Estimated by a model fitted to DFT

ML-predicted HSE06 gives V_Si–Te_N in sinoite (disilicon dinitride oxide) (remark: shallow levels aren't counted) an ε(-1/-2) − E_v of 4.21 eV.